a-Si$_{0.7}$Al$_{0.24}$Mg$_{0.06}$O$_{1.82}$ by ML-r2SCAN with HSE06's shift (remark: a learned potential made the glass; this method failed a lab check) -> predicted Tauc gap 6.67 eV
amorphous Zr13.1Y9.1Nb7.4Ti4O66.4 by ML-r2SCAN with HSE06's shift (remark: a learned potential made the glass; this method failed a lab check) -> predicted Tauc gap 4.41 eV
amorphous Al28.2Mg8.6Hf4.1O59.1 by ML-r2SCAN with HSE06's shift (remark: a learned potential made the glass; this method failed a lab check) -> predicted Tauc gap 5.67 eV
amorphous indium-silicon-tellurium-sulfur (30 at.% In, 8 at.% Si, 31 at.% Te and 31 at.% S) by ML-r2SCAN with HSE06's shift (remark: a learned potential made the glass; this method failed a lab check) -> predicted Tauc gap 1.01 eV
amorphous Ge29.7B8.4O42.1N19.8 by ML-r2SCAN with HSE06's shift (remark: a learned potential made the glass; this method failed a lab check) -> predicted Tauc gap 3.79 eV
amorphous Sn21Si8.8K7O63.2 by ML-r2SCAN with HSE06's shift (remark: a learned potential made the glass; this method failed a lab check) -> predicted Tauc gap 3.10 eV
amorphous indium-tellurium-sulfur (23 at.% In, 35 at.% Te and 42 at.% S) by ML-r2SCAN with HSE06's shift (remark: a learned potential made the glass; this method failed a lab check) -> predicted Tauc gap 0.84 eV
amorphous Si46Al34Ba20 oxide by ML-r2SCAN with HSE06's shift (remark: a learned potential made the glass; this method failed a lab check) -> predicted Tauc gap 6.29 eV
amorphous B24.4Bi11.4Si3.5O60.7 by ML-r2SCAN with HSE06's shift (remark: a learned potential made the glass; this method failed a lab check) -> predicted Tauc gap 4.48 eV
amorphous indium-germanium-selenium (10 at.% In, 18 at.% Ge and 72 at.% Se) by ML-r2SCAN with HSE06's shift (remark: a learned potential made the glass; this method failed a lab check) -> predicted Tauc gap 1.58 eV
amorphous Ti78Te15Ni7 oxide by ML-r2SCAN with HSE06's shift (remark: a learned potential made the glass; this method failed a lab check) -> predicted Tauc gap 3.78 eV
amorphous Sr14La14Hf11.9Zr2.5O44.9N12.7 by ML-r2SCAN with HSE06's shift (remark: a learned potential made the glass; this method failed a lab check) -> predicted Tauc gap 3.47 eV
amorphous Ti23.4Ge7.1Al3.4O66.1 by ML-r2SCAN with HSE06's shift (remark: a learned potential made the glass; this method failed a lab check) -> predicted Tauc gap 4.16 eV
amorphous Hf23.4Lu6.9Ti4.1O65.5 by ML-r2SCAN with HSE06's shift (remark: a learned potential made the glass; this method failed a lab check) -> predicted Tauc gap 4.41 eV
amorphous Hf26.1Al7.3La1.4O65.2 by ML-r2SCAN with HSE06's shift (remark: a learned potential made the glass; this method failed a lab check) -> predicted Tauc gap 5.59 eV
amorphous (Ti0.55Si0.45)O2 by ML-r2SCAN with HSE06's shift (remark: a learned potential made the glass; this method failed a lab check) -> predicted Tauc gap 4.44 eV
amorphous Ta21.9Y16.5O25.9N35.7 by ML-r2SCAN with HSE06's shift (remark: a learned potential made the glass; this method failed a lab check) -> predicted Tauc gap 3.19 eV
amorphous Hf26B18.1O9.5N46.4 by ML-r2SCAN with HSE06's shift (remark: a learned potential made the glass; this method failed a lab check) -> predicted Tauc gap 3.17 eV
amorphous B29.4Si8.8O61.8 by ML-r2SCAN with HSE06's shift (remark: a learned potential made the glass; this method failed a lab check) -> predicted Tauc gap 8.06 eV
amorphous silicon-tellurium-selenium (27 at.% Si, 39 at.% Te and 34 at.% Se) by ML-r2SCAN with HSE06's shift (remark: a learned potential made the glass; this method failed a lab check) -> predicted Tauc gap 1.37 eV
amorphous Zn20.8Sn13.6Pb6.4Hf1.7O57.6 by ML-r2SCAN with HSE06's shift (remark: a learned potential made the glass; this method failed a lab check) -> predicted Tauc gap 2.61 eV
amorphous Ge30Sb18Te40Se12 by ML-r2SCAN with HSE06's shift (remark: a learned potential made the glass; this method failed a lab check) -> predicted Tauc gap 0.54 eV
amorphous Hf37Te32Nb31 oxide by ML-r2SCAN with HSE06's shift (remark: a learned potential made the glass; this method failed a lab check) -> predicted Tauc gap 3.96 eV
amorphous Fe61Zn33Y6 oxide by ML-r2SCAN with HSE06's shift (remark: a learned potential made the glass; this method failed a lab check) -> predicted Tauc gap 3.63 eV